Surrogate-model predictions

## CrB(111) with a NbAu2(11-20) overlayer
ML-predicted r2SCAN+rVV10 results
work of separation (WoS): 3.94 J m-2

## CaS(100) with a MgBe2N2(10-11) overlayer
ML-predicted r2SCAN+rVV10 results
work of separation (WoS): 0.47 J m-2

## Nb6C5(11-1) with a Co2B(211) overlayer
ML-predicted r2SCAN+rVV10 results
work of separation (WoS): 3.32 J m-2

## Hf2Si(101) with a ZrC(100) overlayer
ML-predicted r2SCAN+rVV10 results
work of separation (WoS): 2.94 J m-2

## monoclinic ZrO2(110) with a Sn(101) overlayer
ML-predicted r2SCAN+rVV10 results
remark: this method failed a lab check: work of separation
work of separation (WoS): 0.71 J m-2

## R-3m PtTe(0001) on Cmcm YGe3(001)
ML-predicted r2SCAN+rVV10 results
work of separation (WoS): 1.04 J m-2

## RbTbSe2(11-20) with an AuSn(10-11) overlayer
ML-predicted r2SCAN+rVV10 results
remark: this method failed a lab check: work of separation
work of separation (WoS): 0.94 J m-2

## Nb3B4(001) with a MoSi2(101) overlayer
ML-predicted r2SCAN+rVV10 results
work of separation (WoS): 4.07 J m-2

## ThSe(100) with a Pd3Sn(111) overlayer
ML-predicted r2SCAN+rVV10 results
work of separation (WoS): 2.22 J m-2

## MoP(10-10) with a HfSi(110) overlayer
ML-predicted r2SCAN+rVV10 results
work of separation (WoS): 2.55 J m-2

## Ge2ON2(110) with a TiP2S6(100) overlayer
ML-predicted r2SCAN+rVV10 results
work of separation (WoS): 0.43 J m-2

## film of K(110) on LaGaO3(120) (orthorhombic perovskite type)
ML-predicted r2SCAN+rVV10 results
remark: this method failed a lab check: a work of adhesion's change between two substrates
interfacial cleavage energy: 0.76 J m-2

## trigonal La2O3(0001) with a Ni3Sn4(001) overlayer
ML-predicted r2SCAN+rVV10 results
remark: this method failed a lab check: work of separation
work of separation (WoS): 0.79 J m-2

## Ti5Se4(100) with a tetragonal MoO2(100) overlayer
ML-predicted r2SCAN+rVV10 results
work of separation (WoS): 1.67 J m-2

## CaS(100) with a Sr2Sn(001) overlayer
ML-predicted r2SCAN+rVV10 results
work of separation (WoS): 0.59 J m-2

## FeCo(110) with a WB(001) overlayer
ML-predicted r2SCAN+rVV10 results
work of separation (WoS): 4.85 J m-2

## Nb2GaC(0001) with a TiAl3(101) overlayer
ML-predicted r2SCAN+rVV10 results
work of separation (WoS): 3.95 J m-2

## P63/mmc Lu(0001) on I4/mmm MoSi2(101)
ML-predicted r2SCAN+rVV10 results
work of separation (WoS): 3.83 J m-2

## Fd-3m MgAl2O4(110) on P-4m2 AlGaAs2(112) [zincblende (110)]
ML-predicted r2SCAN+rVV10 results
work of separation (WoS): 1.37 J m-2

## hexagonal YSi2(10-10) with a CuAl(001) overlayer
ML-predicted r2SCAN+rVV10 results
work of separation (WoS): 3.06 J m-2

## NbRu(101) with a Hf2Si(101) overlayer
ML-predicted r2SCAN+rVV10 results
work of separation (WoS): 4.28 J m-2

## film of Be(0001) on HfO2(001) (tetragonal zirconia structure)
ML-predicted r2SCAN+rVV10 results
remark: this method failed a lab check: a work of adhesion's change between two substrates
interfacial cleavage energy: 0.86 J m-2

## MoP(0001) with a Cr3C2(001) overlayer
ML-predicted r2SCAN+rVV10 results
work of separation (WoS): 5.46 J m-2

## BaHfN2(001) with a Na4OI2(001) overlayer
ML-predicted r2SCAN+rVV10 results
work of separation (WoS): 0.26 J m-2